Calculated results with some random noise added

compound & symmetry & system & theory & remark & result \\
\hline
monoclinic HfO2 & P21/c & Mg on Hf's site next to interstitial F & approximate DFT-HSE06 & Mg_Hf–F_i(-1) can rearrange into a lower defect; Mg_Hf–F_i can rearrange into a lower defect & transition level above valence band (-1/-3) 2.16 eV \\
wurtzite AlN & P63mc & S on N's site next to a vacancy of N & approximate DFT-HSE06 & - & transition level above valence band (-1/-2) 5.53 eV \\
alpha-quartz SiO2 & P3221 & N on O's site next to Sn on Si's site & approximate DFT-HSE06 & the host may rearrange around N_O–Sn_Si(+2) & transition level above valence band (+2/+1) 1.68 eV \\
monoclinic ZrO2 & P21/c & Sc on Zr's site next to a vacancy of O & approximate DFT-HSE06 & - & transition level above valence band (+2/+1) 0.36 eV \\
4H-SiC & - & complex of O at the C position and the F interstitial (O_C–Fᵢ) & approximate DFT-HSE06 & - & transition level above valence band (+1/0) 2.73 eV \\